Machine-learning estimates, not calculations

Within ML-r²SCAN+rVV10, Te₄O₉(0001) [R3̄] covered by HfS₂(0001) [P3̄m1] is found to have an ideal work of separation (W_sep) of 0.3 J/m^2. Pnma Ni2Si(001) on P2/c ScTaO4(110) was studied in ML-r²SCAN+rVV10 (remark: this method failed a lab check: work of separation), where its ideal work of separation (W_sep) equals 1.4 J/m^2. NaF(100) [Fm3̄m] covered by HfB₂(0001) [P6/mmm] was studied in ML-r²SCAN+rVV10 (remark: this method failed a lab check: work of separation), where its ideal work of separation (W_sep) equals 0.7 J/m^2. Cu₁₅Si₄(100) [I4̄3d] covered by Nb₃Si₂(100) [P4/mbm] was studied in ML-r²SCAN+rVV10, where its ideal work of separation (W_sep) equals 3.8 J/m^2. Within ML-r²SCAN+rVV10, Ta₂N(101̄0) [P3̄1m] covered by TaTe₂(201̄) [C2/m] is found to have an ideal work of separation (W_sep) of 1.5 J/m^2. Ta₃N₅(001) [Cmcm] covered by TiAl₃(112) [I4/mmm] was studied in ML-r²SCAN+rVV10 (remark: this method failed a lab check: work of separation), where its ideal work of separation (W_sep) equals 2.1 J/m^2. Hf(101̄1) [P6₃/mmc] covered by ZrRh₃(111) [Pm3̄m] was studied in ML-r²SCAN+rVV10, where its ideal work of separation (W_sep) equals 4.9 J/m^2. Within ML-r²SCAN+rVV10, Pm-3m SrTl(110) on I4/mcm BaTe2(112) (remark: this method failed a lab check: work of separation) is found to have an ideal work of separation (W_sep) of 1.4 J/m^2. CuInSe₂(101) [I4̄2d] covered by Hf(0001) [P6₃/mmc] was studied in ML-r²SCAN+rVV10 (remark: this method failed a lab check: work of separation), where its ideal work of separation (W_sep) equals 2.9 J/m^2. PdCu₃(111) [Pm3̄m] covered by In(001) [I4/mmm] was studied in ML-r²SCAN+rVV10, where its ideal work of separation (W_sep) equals 2.3 J/m^2. Within ML-r²SCAN+rVV10, V(110) bonded to rutile-structured SiO₂(110) (remark: this method failed a lab check: a work of adhesion's change between two substrates) is found to have a separation work of 2.1 J/m^2. Within ML-r²SCAN+rVV10, La(001) bonded to MgO(110) (remark: this method failed a lab check: a work of adhesion's change between two substrates) is found to have a separation work of 1.9 J/m^2. Within ML-r²SCAN+rVV10, Pm-3m TmMg(100) on I4/mcm Ta2B(001) is found to have an ideal work of separation (W_sep) of 3.5 J/m^2. SrTiO₃(100) [Pm3̄m] covered by Ni₃Se₂(101̄1) [R32] was studied in ML-r²SCAN+rVV10 (remark: this method failed a lab check: work of separation), where its ideal work of separation (W_sep) equals 0.8 J/m^2. Within ML-r²SCAN+rVV10, BaSe(100) [Fm3̄m] covered by LaSn₃(100) [Pm3̄m] (remark: this method failed a lab check: work of separation) is found to have an ideal work of separation (W_sep) of 1.1 J/m^2. Within ML-r²SCAN+rVV10, InGaP₂(001) [P4̄m2] [zincblende (100)] covered by MoN(101̄0) [P6₃mc] (remark: this method failed a lab check: work of separation) is found to have an ideal work of separation (W_sep) of 1.4 J/m^2.